- PbZrO3/LaScxIn1−xO3 (x = 0.75) on a (001) LaGa0.25Sc0.75O3 substrate: an ML model of a dielectric-dependent hybrid + SOC (remark: this method failed a lab check) valence-band offset (PbZrO3 minus LaSc0.75In0.25O3) 0.85 eV
- PbTixGe1−xO3 (x = 0.25)/LaGaxSc1−xO3 (x = 0.5) on a (001) LaGaO3 substrate: an ML model of a dielectric-dependent hybrid + SOC (remark: this method failed a lab check) valence-band offset (PbTi0.25Ge0.75O3 minus LaGa0.5Sc0.5O3) 0.94 eV
- NaTaxNb1−xO3 (x = 0.5)/BiGaO3 on a (001) NaSbO3 substrate: an ML model of a dielectric-dependent hybrid + SOC (remark: this method failed a lab check) valence-band offset (NaTa0.5Nb0.5O3 minus BiGaO3) -1.21 eV
- SrxPb1−xTiO3 (x = 0.5)/Ba0.5Pb0.5Zr0.75Hf0.25O3 on a (001) LaGaO3 substrate: an ML model of a dielectric-dependent hybrid + SOC (remark: this method failed a lab check) valence-band offset (Sr0.5Pb0.5TiO3 minus Ba0.5Pb0.5Zr0.75Hf0.25O3) 0.40 eV
- β-Al1.25Ga0.75O3/β-Al0.75Ga1.25O3 on β-AlGaO3(−201): an ML model of a dielectric-dependent hybrid + SOC (remark: this method failed a lab check) valence-band offset (β-Al1.25Ga0.75O3 minus β-Al0.75Ga1.25O3) -0.18 eV
- KNbO3/KxAg1−xNbO3 (x = 0.5) on a (001) YSc0.25In0.75O3 substrate: an ML model of a dielectric-dependent hybrid + SOC (remark: this method failed a lab check) valence-band offset (KNbO3 minus K0.5Ag0.5NbO3) -0.26 eV
- SrSnO3/KTaO3 on PrScO3(001): an ML model of a dielectric-dependent hybrid + SOC (remark: this method failed a lab check) valence-band offset (SrSnO3 minus KTaO3) -0.49 eV
- CaSnO3/AgSbO3 on a (001) KTa0.5Sb0.5O3 substrate: an ML model of a dielectric-dependent hybrid + SOC (remark: this method failed a lab check) valence-band offset (CaSnO3 minus AgSbO3) -1.38 eV
- BaZrO3/La0.5Bi0.5In0.5Y0.5O3 on a (001) PbHfO3 substrate: an ML model of a dielectric-dependent hybrid + SOC (remark: this method failed a lab check) valence-band offset (BaZrO3 minus La0.5Bi0.5In0.5Y0.5O3) -1.08 eV
- β-AlGaO3/β-Al0.5In0.25Ga1.25O3 on a (001) β-Al1.5In0.25Ga0.25O3 substrate: an ML model of a dielectric-dependent hybrid + SOC (remark: this method failed a lab check) valence-band offset (β-AlGaO3 minus β-Al0.5In0.25Ga1.25O3) -0.22 eV
- LaxBi1−xAlO3 (x = 0.5)/KSbO3 on a (001) SrGeO3 substrate: an ML model of a dielectric-dependent hybrid + SOC (remark: this method failed a lab check) valence-band offset (La0.5Bi0.5AlO3 minus KSbO3) 1.05 eV
- BaTixGe1−xO3 (x = 0.5)/SrZrO3 on a (001) LaScO3 substrate: an ML model of a dielectric-dependent hybrid + SOC (remark: this method failed a lab check) valence-band offset (BaTi0.5Ge0.5O3 minus SrZrO3) 0.69 eV
- β-Al1.25In0.25Ga0.5O3/β-Al0.25Ga1.75O3 on β-Al1.5Ga0.5O3(010): an ML model of a dielectric-dependent hybrid + SOC (remark: this method failed a lab check) valence-band offset (β-Al1.25In0.25Ga0.5O3 minus β-Al0.25Ga1.75O3) -0.14 eV
- PbZrxTi1−xO3 (x = 0.5)/LaxY1−xScO3 (x = 0.5) on a (001) SrTiO3 substrate: an ML model of a dielectric-dependent hybrid + SOC (remark: this method failed a lab check) valence-band offset (PbZr0.5Ti0.5O3 minus La0.5Y0.5ScO3) 1.00 eV
- LaSc0.25In0.75O3/Sr0.5Ca0.5ZrO3 on BiScO3(001): an ML model of a dielectric-dependent hybrid + SOC (remark: this method failed a lab check) valence-band offset (LaSc0.25In0.75O3 minus Sr0.5Ca0.5ZrO3) 0.74 eV
- LaAlxIn1−xO3 (x = 0.5)/KTaO3 on a (001) NaTa0.25Nb0.75O3 substrate: an ML model of a dielectric-dependent hybrid + SOC (remark: this method failed a lab check) valence-band offset (LaAl0.5In0.5O3 minus KTaO3) 0.14 eV
- Sr0.5Pb0.5Hf0.25Sn0.75O3/BaxCa1−xHfO3 (x = 0.5) on a (001) NdScO3 substrate: an ML model of a dielectric-dependent hybrid + SOC (remark: this method failed a lab check) valence-band offset (Sr0.5Pb0.5Hf0.25Sn0.75O3 minus Ba0.5Ca0.5HfO3) 1.04 eV
- β-Al1.5In0.25Ga0.25O3/β-Al1.25In0.5Ga0.25O3 on a (001) β-Ga2O3 substrate: an ML model of a dielectric-dependent hybrid + SOC (remark: this method failed a lab check) valence-band offset (β-Al1.5In0.25Ga0.25O3 minus β-Al1.25In0.5Ga0.25O3) -0.19 eV
- β-(AlxGa1−x)2O3 (x = 0.375)/β-Al1.25In0.5Ga0.25O3 on a (−201) β-Ga2O3 substrate: an ML model of a dielectric-dependent hybrid + SOC (remark: this method failed a lab check) valence-band offset (β-Al0.75Ga1.25O3 minus β-Al1.25In0.5Ga0.25O3) -0.22 eV
- β-(AlxGa1−x)2O3 (x = 0.375)/β-Al0.75In0.5Ga0.75O3 on a (010) β-Al1.5Ga0.5O3 substrate: an ML model of a dielectric-dependent hybrid + SOC (remark: this method failed a lab check) valence-band offset (β-Al0.75Ga1.25O3 minus β-Al0.75In0.5Ga0.75O3) -0.12 eV
- BiLuO3/YScO3 on a (001) SrHf0.5Ge0.5O3 substrate: an ML model of a dielectric-dependent hybrid + SOC (remark: this method failed a lab check) valence-band offset (BiLuO3 minus YScO3) 1.01 eV
- La0.5Y0.5Al0.25Sc0.75O3/CaHfxSn1−xO3 (x = 0.75) on a (001) KTa0.75Nb0.25O3 substrate: an ML model of a dielectric-dependent hybrid + SOC (remark: this method failed a lab check) valence-band offset (La0.5Y0.5Al0.25Sc0.75O3 minus CaHf0.75Sn0.25O3) 0.61 eV
- Ba0.5Ca0.5ZrO3/Ba0.5Sr0.5HfO3 on BaSn0.5Ti0.5O3(001): an ML model of a dielectric-dependent hybrid + SOC (remark: this method failed a lab check) valence-band offset (Ba0.5Ca0.5ZrO3 minus Ba0.5Sr0.5HfO3) 0.00 eV
- La0.5Y0.5Al0.5Sc0.5O3/SrHfxTi1−xO3 (x = 0.25) on a (001) KTa0.25Nb0.75O3 substrate: an ML model of a dielectric-dependent hybrid + SOC (remark: this method failed a lab check) valence-band offset (La0.5Y0.5Al0.5Sc0.5O3 minus SrHf0.25Ti0.75O3) -0.14 eV